Rough figures, taken from calculations and perturbed at random

HfO2 (Pca21), Ta occupying one Hf site and the C-on-O substitution on neighbouring sites | approximate HSE06 (remark: some electrons of C_O–Ta_Hf(-5) may be the host's own; C_O–Ta_Hf(-5) may not be converged) | thermodynamic charge transition level (-3/-5) from the valence band 5.69 eV
alpha-Al2O3 (R-3c), one Mg atom in place of a host Al atom adjacent to substitutional Ga on the Al site | approximate HSE06 | transition level above valence band (+2/+1) 0.29 eV
wurtzite GaN, complex of the Si-on-Ga substitution and one Mn atom in place of a host Ga atom at nearest-neighbour separation | approximate HSE06 | ε(+1/0) referenced to the valence band edge 0.5 eV
beta-Ga2O3 (C2/m), Mg_Ga-Sn_Ga pair | approximate HSE06 | +1/0 ionization level above the VBM -0.06 eV
zinc-blende SiGe (F-43m), F interstitial beside a Sb_Si substitution, an ordered alloy | approximate HSE06 (remark: Sb_Si–F_i(+2) can rearrange into a lower defect; at or just beyond a band edge in HSE06) | ε(+2/0) above the valence band maximum -0.23 eV
zinc-blende GaAs, vacant As site next to S substituting for As | approximate HSE06 (remark: the host may rearrange around S_As–v_As(0); S_As–v_As can rearrange into a lower defect) | ε(+2/0) − E_V 0.53 eV
zinc-blende SiC, C on Si's site next to a vacancy of Si | approximate HSE06 (remark: C_Si–v_Si(+1) can rearrange into a lower defect; C_Si–v_Si can rearrange into a lower defect) | ε(+1/0) − E_V 0.31 eV
cubic Sc2O3, nearest-neighbor pair of the Sc vacancy and Mg replacing a Sc atom | approximate HSE06 | ε(0/-1) above the valence band maximum 1.34 eV
HfZrO4 (Pc), C on O's site next to Sc on Hf's site, an ordered alloy | approximate HSE06 (remark: the host may rearrange around C_O–Sc_Hf(+3)) | thermodynamic charge transition level (+3/+2) from the valence band 2.61 eV
Si2N2O (Cmc21), Al on Si's site next to interstitial H | approximate HSE06 | (+1/0) level measured from the valence band maximum 0.09 eV
low quartz (SiO2), C at a site normally held by Si paired with the C_O substitutional defect at nearest-neighbour distance | approximate HSE06 | +1/0 ionization level above the VBM 3.21 eV
bixbyite In2O3 (Ia-3), N on the O site | approximate HSE06 | transition level for 0/-1 relative to the VBM 2 eV